Machine-learning estimates for known or invented materials:

[ML-r2SCAN+rVV10] Ge(100) [Fd-3m]/SrMg2Bi2(10-11) [P-3m1] (remark: this method failed a lab check): work of separation = 0.87 J/m²
[ML-r2SCAN+rVV10] bilayer CrSiS3 (remark: this method failed a lab check): work of separation = 0.270 J/m²
[ML-r2SCAN+rVV10] CuPd(110) on V2O5(001) (shcherbinaite structure) (remark: this method failed a lab check): work of separation = 0.88 J/m²
[ML-r2SCANh] Ag2CaGeS4 in P-1, No. 2: static permittivity = 13.1
[ML-HSE06 with spin–orbit coupling] AlAsP (P content 31.25%)/In0.5Al0.5As0.5Sb0.5 interface grown on Al0.5Ga0.5As0.25Sb0.75(001) (remark: this method failed a lab check): hole barrier from the first layer into the second = -0.53 eV
[ML-r2SCAN meta-GGA] Au4Cu5Mg12Y3 in P4/mmm, No. 123: energy of formation = -0.34 eV per atom
[ML-r2SCAN meta-GGA] SnP3/GaN(000-1) metal-semiconductor junction: interface energy = 1.26 J/m²
[ML-r2SCAN meta-GGA] C12H18N4Se2 in C2/c, at 300 K: isotopically pure lattice thermal conductivity = 1.42 W/(m K)
[ML-r2SCAN with HSE06 band edges] CZGeSe (Cu2ZnGeSe4) in I-42m, No. 121, substitutional Li impurity at the Zn site (remark: further charges may be stable): transition level above valence band (0/-1) = 0.04 eV
[ML-r2SCAN, from the Fermi surface] VZn2Cu3 in P3m1, No. 156: mean plasma frequency = 3.95 eV
[ML-r2SCAN, quasi-harmonic to first order] HfZr2O6 in P4_2/mnm, No. 136: mean linear thermal expansion at 300 K by r2SCAN = 3.5 10⁻⁶/K
[ML-r2SCAN meta-GGA] W2Ti2C3 (112) surface in C2/m, No. 12: work function = 4.12 eV
[ML-r2SCAN+rVV10] Ge2Te4F in C222_1, No. 20: energy of formation = -0.39 eV per atom
[ML-r2SCAN+rVV10] Y3SnS6 in Cmc21, (010) surface: surface energy = 0.63 J/m²
[ML-r2SCAN+rVV10] Sr2Sb in I4/mmm, (103) surface: surface energy = 0.60 J/m²
[ML-r2SCAN+rVV10] IrO2(110)/GaSe monolayer: unrelaxed work of separation = 0.42 J/m²
[ML-r2SCAN+rVV10] C17H15NO2S in P-1, No. 2: predicted band gap = 2.84 eV
[ML-PBE0] tin(IV) oxide (SnO2) in P4_2/mnm, No. 136, substitutional Al impurity at the Sn site (remark: further charges may be stable): transition level above valence band (0/-1) = 1.26 eV
[ML-r2SCAN meta-GGA] LaMgCuZn in F-43m, neutral Mg vacancy, Mg-rich: defect formation energy = 0.74 eV
[ML-r2SCAN with HSE06 band edges] BeCs3H5 in I4/mcm, No. 140, Cs self-interstitial (remark: further charges may be stable): transition level above valence band (+1/0) = 3.59 eV
[ML-r2SCAN meta-GGA] Ag2Mg10Y in Fmmm, No. 69: predicted band gap = 0.00 eV
[ML-r2SCAN meta-GGA] Ni4TiZr (110) surface in F-43m, No. 216: surface energy = 2.26 J/m²
[ML-r2SCAN meta-GGA] TiZn2 on In2AsP(001): interface energy = 0.29 J/m²
[ML-r2SCAN+U] WMoK6F16 in C2/c, No. 15: mean electron mass = 30 electron masses
[ML-r2SCAN meta-GGA] Na3GaO5 in P-1, No. 2: shear modulus = 25.9 GPa
[ML-r2SCAN+rVV10] melt-quenched amorphous Sb45B27Ge11S17 (remark: a learned potential made the glass): formation energy = -0.01 eV/atom
[ML-r2SCAN with HSE06's shift] melt-quenched amorphous 71.8MgO–23.1Al2O3–5.1Ta2O5 (mol%) (remark: a learned potential made the glass; this method failed a lab check): predicted Tauc gap = 5.11 eV
[ML-r2SCAN meta-GGA] a-SiO2/(C,La)Ox/a-HfO2 (C:La = 75:25 in the interlayer) (remark: a learned potential made the glass; this method failed a lab check; the HfO2 is largely crystalline): threshold shift = -0.660 V
[ML-r2SCAN+rVV10] RaSr2InAs12 in Cm: energy of formation = -0.54 eV per atom
[ML-r2SCAN+rVV10 with HSE06 band edges] Pm-3m ZrRh3(111) on P-62m CaP(10-10) (remark: this method failed a lab check): electron barrier = 0.32 eV
[ML-r2SCAN+rVV10] Hf2CeCa3P6 in C2/m, No. 12: mean electron mass = 0.96 electron masses
[ML-r2SCAN meta-GGA] Sr2MnCrN4 in Pmmn, neutral N vacancy, N-rich: defect formation energy = 2.12 eV